- O₂₀Ra₄Sr₅Ta₂U₂ [R3̄, no. 148]: ML-r2SCAN shifted to the HSE06 gap+SOC Δn(λ → ∞) 0.0257
- ILa₇LiO₃₂Ta₇ [P1, no. 1]: ML-r2SCAN shifted to the HSE06 gap Δn(λ → ∞) 0.048
- Sr₃Al₂O₆ (tristrontium aluminate) [I4/mmm, no. 139]: ML-r2SCAN+U shifted to the HSE06 gap Δn(λ → ∞) 0.031
- Rb4CrSbO6 [C2]: ML-r2SCAN+U shifted to the HSE06 gap Δn(λ → ∞) 0.074